{"formula": "β-Al1.5In0.25Ga0.25O3/β-Al1.25In0.25Ga0.5O3 on β-Al1.25In0.5Ga0.25O3(001)", "xc": "an ML model of a dielectric-dependent hybrid + spin-orbit coupling", "remark": "this method failed a lab check", "valence band offset Ev(β-Al1.5In0.25Ga0.25O3) − Ev(β-Al1.25In0.25Ga0.5O3) [eV]": -0.07}